Estimated by a model fitted to DFT

## monoclinic HfO2 [#14], Mo incorporated on the Hf sublattice complexed with a missing O atom (Mo_Hf–v_O)
estimated hybrid DFT (HSE06) results
remark: shallow levels aren't counted
transition level above valence band (+2/+1): 3.34 eV

## HfZrO4 [#7], As incorporated on the Zr sublattice complexed with Re incorporated on the Hf sublattice (As_Zr–Re_Hf), ordered arrangement of the alloy atoms
estimated hybrid DFT (HSE06) results
remark: shallow levels aren't counted
transition level above valence band (+4/+3): 2.29 eV

## diamond cubic Si [Fd-3m], interstitial Cr next to interstitial H
surrogate hybrid DFT (HSE06) results
remark: shallow levels aren't counted
transition level above valence band (+1/0): 0.24 eV